Machine-learning estimates, not calculations

Crystal; Theory; Work of separation [J/m²]
film of tetragonal BaTiO₃ (100) on KErS₂ (0001); ML-estimated r2SCAN+rVV10; 0.59
film of AgCl (100) on BaWO₄ (001); ML-estimated r2SCAN+rVV10; 0.73